Surrogate-model predictions

| crystal | functional | work of separation [J/m²] |
|---|---|---|
| LaTaO$_4$ (001)/IrF$_3$ (01$\bar{1}$2) junction | ML-estimated r2SCAN+rVV10 | 1.34 |